A fitted model's guesses for materials that may not exist (not simulated directly)

compound  method  remark  result
Si1−xSnx (x = 0.09375)/In0.4375Ga0.5625As0.75Sb0.25 interface (substrate: Ge(110))  ML-HSE06 + spin-orbit coupling  this method failed a lab check  valence-band edge of Si0.90625Sn0.09375 above that of In0.4375Ga0.5625As0.75Sb0.25 -0.5 eV
In0.1875Al0.5Ga0.3125P/GaAs interface (substrate: GaP(001))  ML-HSE06 + spin-orbit coupling  this method failed a lab check  valence-band edge of In0.1875Al0.5Ga0.3125P above that of GaAs -0.9 eV
GaAs0.0625P0.375Sb0.5625/Cd0.3125Mg0.6875S0.125Se0.875 interface (substrate: InP(110))  ML-HSE06 + spin-orbit coupling  this method failed a lab check  valence-band edge of GaAs0.0625P0.375Sb0.5625 above that of Cd0.3125Mg0.6875S0.125Se0.875 1.9 eV
Al0.75Ga0.25As/In0.5625Al0.4375P on GaAs(001)  ML-HSE06 + spin-orbit coupling  this method failed a lab check  valence-band edge of Al0.75Ga0.25As above that of In0.5625Al0.4375P 0.3 eV
AlxGa1−xAs (x = 0.4375)/InxAl1−xAs (x = 0.0625) interface (substrate: In0.125Al0.875As(001))  ML-HSE06 + spin-orbit coupling  this method failed a lab check  valence-band edge of Al0.4375Ga0.5625As above that of In0.0625Al0.9375As 0.3 eV
In0.25Al0.0625Ga0.6875N/InxAl1−xN (x = 0.1875) interface (substrate: Al0.375Ga0.625N(0001))  ML-HSE06 + spin-orbit coupling  this method failed a lab check  valence-band edge of In0.25Al0.0625Ga0.6875N above that of In0.1875Al0.8125N 0.6 eV
InxAl1−xSb (x = 0.6875)/In0.5625Al0.3125Ga0.125Sb interface (substrate: InSb(001))  ML-HSE06 + spin-orbit coupling  this method failed a lab check  valence-band edge of In0.6875Al0.3125Sb above that of In0.5625Al0.3125Ga0.125Sb 0.0 eV
In0.5Al0.25Ga0.25Sb/InxAl1−xSb (x = 0.5625) interface (substrate: InAs(001))  ML-HSE06 + spin-orbit coupling  this method failed a lab check  valence-band edge of In0.5Al0.25Ga0.25Sb above that of In0.5625Al0.4375Sb 0.1 eV
InAs1−xPx (x = 0.4375)/AlxGa1−xAs (x = 0.5) interface (substrate: GaP0.375Sb0.625(001))  ML-HSE06 + spin-orbit coupling  this method failed a lab check  valence-band edge of InAs0.5625P0.4375 above that of Al0.5Ga0.5As 0.1 eV
In0.25Ga0.75As0.3125Sb0.6875/In0.25Ga0.75As0.375Sb0.625 interface (substrate: InP(001))  ML-HSE06 + spin-orbit coupling  this method failed a lab check  valence-band edge of In0.25Ga0.75As0.3125Sb0.6875 above that of In0.25Ga0.75As0.375Sb0.625 0.1 eV
HgxCd1−xS (x = 0.4375)/Cd0.3125Mg0.6875S0.4375Se0.5625 interface (substrate: Zn0.375Cd0.625Se(001))  ML-HSE06 + spin-orbit coupling  this method failed a lab check  valence-band edge of Hg0.4375Cd0.5625S above that of Cd0.3125Mg0.6875S0.4375Se0.5625 0.4 eV
In0.5625Ga0.4375As0.3125P0.6875/In0.5625Ga0.4375As on InP(110)  ML-HSE06 + spin-orbit coupling  this method failed a lab check  valence-band edge of In0.5625Ga0.4375As0.3125P0.6875 above that of In0.5625Ga0.4375As -0.2 eV
InxGa1−xP (x = 0.6875)/GaAs interface (substrate: GaSb(110))  ML-HSE06 + spin-orbit coupling  this method failed a lab check  valence-band edge of In0.6875Ga0.3125P above that of GaAs -0.4 eV
ZnS1−xTex (x = 0.9375)/AlSb interface (substrate: In0.125Al0.875As(001))  ML-HSE06 + spin-orbit coupling  this method failed a lab check  valence-band edge of ZnS0.0625Te0.9375 above that of AlSb -0.5 eV
In0.1875Al0.25Ga0.5625As/MgS on AlAs0.75P0.25(001)  ML-HSE06 + spin-orbit coupling  this method failed a lab check  valence-band edge of In0.1875Al0.25Ga0.5625As above that of MgS 2.5 eV
Zn0.0625Cd0.9375S0.0625Se0.9375/Al0.0625Ga0.9375Sb on In0.25Al0.75As(001)  ML-HSE06 + spin-orbit coupling  this method failed a lab check  valence-band edge of Zn0.0625Cd0.9375S0.0625Se0.9375 above that of Al0.0625Ga0.9375Sb -1.6 eV
Al0.125Ga0.875As0.5625Sb0.4375/AlAs interface (substrate: GaSb(001))  ML-HSE06 + spin-orbit coupling  this method failed a lab check  valence-band edge of Al0.125Ga0.875As0.5625Sb0.4375 above that of AlAs 0.6 eV
InAs/InAs0.0625P0.9375 on GaAs(001)  ML-HSE06 + spin-orbit coupling  this method failed a lab check  valence-band edge of InAs above that of InAs0.0625P0.9375 0.6 eV
HgxCd1−xSe (x = 0.1875)/In0.5625Al0.4375As0.0625P0.9375 interface (substrate: AlP0.9375Sb0.0625(001))  ML-HSE06 + spin-orbit coupling  this method failed a lab check  valence-band edge of Hg0.1875Cd0.8125Se above that of In0.5625Al0.4375As0.0625P0.9375 0.2 eV
CdS0.375Se0.5625Te0.0625/CdTe interface (substrate: GaSb(110))  ML-HSE06 + spin-orbit coupling  this method failed a lab check  valence-band edge of CdS0.375Se0.5625Te0.0625 above that of CdTe -1.0 eV
In0.9375Al0.0625As0.625P0.375/InxGa1−xAs (x = 0.5625) interface (substrate: GaSb(001))  ML-HSE06 + spin-orbit coupling  this method failed a lab check  valence-band edge of In0.9375Al0.0625As0.625P0.375 above that of In0.5625Ga0.4375As -0.2 eV
InxGa1−xSb (x = 0.1875)/AlxGa1−xSb (x = 0.625) interface (substrate: InAs(001))  ML-HSE06 + spin-orbit coupling  this method failed a lab check  valence-band edge of In0.1875Ga0.8125Sb above that of Al0.625Ga0.375Sb 0.3 eV
InxGa1−xAs (x = 0.3125)/InxAl1−xAs (x = 0.0625) interface (substrate: GaAs(001))  ML-HSE06 + spin-orbit coupling  this method failed a lab check  valence-band edge of In0.3125Ga0.6875As above that of In0.0625Al0.9375As 0.6 eV
InAs1−xPx (x = 0.875)/In0.25Al0.75As0.6875Sb0.3125 interface (substrate: In0.8125Ga0.1875P(001))  ML-HSE06 + spin-orbit coupling  this method failed a lab check  valence-band edge of InAs0.125P0.875 above that of In0.25Al0.75As0.6875Sb0.3125 -0.4 eV